Surrogate-model predictions

ML-predicted HSE06 gives the F_N-Sn_Ga complex in wurtzite GaN (P63mc) a binding energy with pair and constituents neutral of 1.11 eV.
ML-HSE06 gives Mg at a site normally held by Si in the first coordination shell of an extra C atom between lattice sites in silicon a binding energy (positive if they attract) (Mg_Si(0) + C_i(+1) → Mg_Si–C_i(+1)) of 2.03 eV.
ML-estimated HSE06 gives Li on Zr's site next to Na on Zr's site in monoclinic ZrO2 (P21/c) a binding energy (attraction positive) for Li_Zr(-1) + Na_Zr(-3) → Li_Zr–Na_Zr(-4) of 0.5 eV.
ML-HSE06 predicts that the first-neighbour pair formed by one Li atom in an interstitial position and the S_O substitutional defect in rutile SnO2 (P42/mnm) has a binding energy of the +3 complex of -0.43 eV.
estimated HSE06 gives the Be_i-Li_i complex in wurtzite AlN a binding energy (positive if they attract) (Be_i(+2) + Li_i(+1) → Be_i–Li_i(+3)) of -0.89 eV.
ML-HSE06 predicts that the As_Si-Li_i complex in α-quartz SiO2 (P3221) has a binding energy in the neutral charge state of 4.89 eV.
ML-predicted HSE06 gives the Be interstitial adjacent to a single Ba atom replacing Ge in diamond-cubic Ge (Fd-3m) a binding energy for all-neutral constituents of 1.57 eV.
surrogate HSE06 gives the first-neighbour pair formed by the Nb-on-Cu substitution and the Ni interstitial in cuprite Cu2O an energy gain upon Nb_Cu(+1) + Ni_i(0) → Nb_Cu–Ni_i(+1) of 0.28 eV.